Estimates, from a fitted model

For each compound: ML-estimated melting point [K]; ML-estimated volume per atom [Å³]
CsGeSb2Se6: 860, 30.5
DyYb15O24: 2600, 14.14
NiGeO3: 1900, 9.82
NiP3.88As0.12O11: 1100, 12.64
Ho3Ge4Rh4: 1900, 17.67
Tl2PdI6 (Fm-3m, #225): 580, 37.1
Rb2CaCu2Re2O11: 1200, 15.44
AlInSe2: 1200, 25.5
CaICl: 1000, 34.4
MnAsPt: 1200, 16.59
Hg0.01Zn0.99Te1.968: 990, 27.9
MnPtB (Pnma, #62): 1500, 11.72
FeSe0.4815O0.4815: 1400, 14.77
CdBr: 700, 29.2
YFeC2 (Amm2, #38): 1900, 12.27
K2Nb9Fe3O28: 1600, 13.25
HoLu3Se6: 1900, 26.0
NdZn13: 1100, 15.95
EuBr2 (europium(II) bromide): 1000, 31.8
GdPt5: 2200, 17.63
EuSn2: 1200, 28.3
Cd0.8Sr0.2F2 (Fm-3m, #225): 1300, 13.60
CaIr5 (P6/mmm, #191): 2300, 16.96
Fe2O: 1500, 11.04